# Estimates from a network trained on simulations for materials that may not exist (not simulated directly)

crystal & method & modulus of elasticity in shear [GPa] \\
\hline
beta-SnB4O7 & ML-r2SCAN+U & 113 \\